ML estimates for real and hypothetical materials

| crystal | symmetry | method | reflectance (633 nm) [%] |
|---|---|---|---|
| MgPdSiZn | F-43m, no. 216 | ML-r2SCAN meta-GGA | 54.0 |
| Ba2La12Al5 | R-3m, no. 166 | ML-r2SCAN meta-GGA | 63.7 |
| Y3Sc3Al8Co5Ni7 | C2/m, no. 12 | ML-r2SCAN meta-GGA | 56.8 |
| Ba2Ga4In3Sn | P-4m2, no. 115 | ML-r2SCAN meta-GGA | 59.8 |
| Y5Pd4Ga | P4/mmm | ML-r2SCAN meta-GGA | 55.7 |
| Au3TiTe4 | P2/m | ML-r²SCAN+rVV10 | 45.1 |
| SrAlGa2Ge | Imm2 | ML-r2SCAN meta-GGA | 57.2 |
| Sr4MgCu3Ni4 | R-3m, no. 166 | ML-r2SCAN meta-GGA | 53.5 |
| La12Hf6Ag3Sb6N10 | I-4m2, no. 119 | ML-r²SCAN+rVV10 | 33.3 |
| Zr2NbGe2 | P4/mbm, no. 127 | ML-r2SCAN meta-GGA | 48.4 |
| Ba2CuRh3 | Fmmm, no. 69 | ML-r2SCAN meta-GGA | 50.7 |
| Ti4Nb8Sn3Ge4C4 | Pm, no. 6 | ML-r2SCAN meta-GGA | 51.6 |
| Ba5Ra2Al4Ag5Pt2 | I4/m | ML-r2SCAN meta-GGA | 55.0 |
| Mg2Sb3 | R-3c | ML-r²SCAN+rVV10 | 60.7 |
| ZrScNbAl2Pb | R3m, no. 160 | ML-r2SCAN meta-GGA | 51.8 |
| LaScCo5Cu3 | P-6m2, no. 187 | ML-r2SCAN meta-GGA | 58.9 |
| SrTiTaIr2 | I-4m2 | ML-r2SCAN meta-GGA | 43.6 |
| La6Sb3Te3Se2 | Pm-3m, no. 221 | ML-r²SCAN+rVV10 | 30.2 |
| La4AuTe3 | Cmmm, no. 65 | ML-r²SCAN+rVV10 | 27.0 |
| Sr2AuIn5 | Cmcm, no. 63 | ML-r2SCAN meta-GGA | 62.4 |
| MgRh2Al10 | Cmcm, no. 63 | ML-r2SCAN meta-GGA | 64.3 |
| AlNi8W2 | C2/m, no. 12 | ML-r2SCAN meta-GGA | 59.7 |
| YNbAl | P4/nmm, no. 129 | ML-r2SCAN meta-GGA | 53.8 |
| MgAu4Al3 | R-3m, no. 166 | ML-r2SCAN meta-GGA | 79.4 |